Estimates for ideal, clean interfaces

crystal & method & remark & interfacial work of separation [J/m^2] \\
\hline
Fd-3m MgCu2(110) on P3221 SiO2(10-11) & estimated r2SCAN+rVV10 & this method failed a lab check: work of separation & 2.72 \\
Mo5Si3(110) (I4/mcm)/Na3P(0001) (P63/mmc) stack & estimated r2SCAN+rVV10 & this method failed a lab check: work of separation & 1.22 \\